Task: estimate the ML-r²SCAN+rVV10 result for TaNi₂(110) (I4/mmm) covered by ZnIn₂Te₄(001) (I4̄) (remark: this method failed a lab check).
Answer: separation work 1.93 J m⁻²